formula & symmetry & system & method & result \\
\hline
tetragonal Ba$_2$Rh$_3$InBi$_4$ & P-4m2 & - & ML-r2SCAN meta-GGA & least unscreened plasma energy over polarisations 2.28 eV \\
Sr3Mg2Zn7 & P2221 & - & ML-r2SCAN meta-GGA & states at the Fermi level 0.503 per eV per atom \\
tetragonal CoS (cobaltous sulfide) & P4$_2$/m & T = 300 K & ML-r2SCAN meta-GGA & lattice thermal conductivity (c) 13.4 W/(m K) \\
orthorhombic Pd$_3$SnGe & Amm2 & - & ML-r2SCAN meta-GGA & cohesive energy with spin-orbit coupling 4.28 eV/atom \\
orthorhombic ZrSe(Se$_2$) & Imma & - & ML-HSE06 hybrid DFT & magnetic moment 0.000 μB/atom \\
monoclinic CaTm$_2$Te$_4$ & P2/m & - & ML-r2SCAN+rVV10 & vibrational free energy (100 K) 11.8 meV/atom \\
triclinic CH$_7$F$_5$Nb$_6$O$_2$S & P-1 & - & ML-r2SCAN+rVV10 shifted to the HSE06 gap & predicted onset above band gap 0.090 eV \\
Ca2Pd6SbB & R-3m & - & ML-r2SCAN meta-GGA & mean interband ε2 from 800 to 2500 nm 32.5 \\